Approximate values: calculated results with some random noise added.

In the approximate HSE description of the N_O–Zn_Al center in sapphire (alumina) (remark: the host may rearrange around N_O–Zn_Al(+3)), the transition level below conduction band (+3/+2) is about 8.11 eV.
The transition level below conduction band (-1/-2) for the C_O–Zn_Al center in α-alumina (remark: C_O–Zn_Al(-2) is lower with its parts further apart), according to approximate HSE, is about 3.24 eV.
Going by approximate HSE, the transition level below conduction band (0/-1) for Y on Hf's site next to Zr on Hf's site in HfO2 (Pca21) should be about 5.67 eV.
Estimated transition level below conduction band (+5/+3) for the N_O–Sn_In center in bixbyite indium oxide (remark: N_O–Sn_In(+5) has rearranged away from the named sites; the host may rearrange around N_O–Sn_In(+5); N_O–Sn_In(+5) may not be converged; the host may rearrange around N_O–Sn_In(+3)) (approximate HSE): 2.31 eV.
Our approximate HSE estimate of the transition level below conduction band (+3/+2) for the V_Al defect in sapphire (alumina) (remark: v_Al(+3) can rearrange into a lower defect; the host may rearrange around v_Al(+3); v_Al(+2) can rearrange into a lower defect; the host may rearrange around v_Al(+2); v_Al can rearrange into a lower defect) is 7.81 eV.
If you need the transition level below conduction band (0/-1) for the F_S–Ta_Mo center in 2H-molybdenum disulfide (P6₃/mmc), approximate HSE gives about 0.32 eV.
With approximate HSE, the transition level below conduction band (-1/-3) for C on O's site next to interstitial H in HfO2 (Pca21) is about 1.49 eV.
What does approximate HSE give for the transition level below conduction band (0/-1) of Ga on Si's site next to Pt on Si's site in diamond cubic Si (Fd-3m)? about 0.2 eV.
The approximate HSE data give the transition level below conduction band (0/-1) for the Y_Ca–V_Ca center in fluorite calcium fluoride as 7.8 eV.
Approximate HSE puts the transition level below conduction band (-1/-3) for the V_Hf–Hᵢ center in HfSiO₄ (hafnium silicate) (I4₁/amd) at about 5.40 eV.
The short answer is that the approximate HSE transition level below conduction band (0/-1) for Fe on Ga's site in beta-Ga2O3 (C2/m) is about 0.05 eV.
Next is the Ta_Hf–Y_Zr center in HfZrO₄ (HZO) (Pc, ordered mixed crystal) (remark: some electrons of Ta_Hf–Y_Zr(-4) may be the host's own; some electrons of Ta_Hf–Y_Zr(-5) may be the host's own; Ta_Hf–Y_Zr(-5) may not be converged), where approximate HSE puts the transition level below conduction band (-4/-5) at 0.25 eV.
For N on O's site next to a vacancy of O in HfO2 (Pca21) (remark: a level of N_O–v_O may be missing), approximate HSE gives the transition level below conduction band (+1/0) as about 2.1 eV.
For Zn vacancy in zinc-blende ZnSe (F-43m) (remark: the host may rearrange around v_Zn(+1)), the approximate HSE transition level below conduction band (+1/0) is 2.37 eV.
Method: approximate HSE; property: transition level below conduction band (-1/-2); structure: the Be_B–V_N center in hexagonal boron nitride; value: -0.17 eV.
In this work, the transition level below conduction band (-1/-2) for the V_O–Hᵢ center in sinoite (disilicon dinitride oxide) at the approximate HSE level is about -0.11 eV.
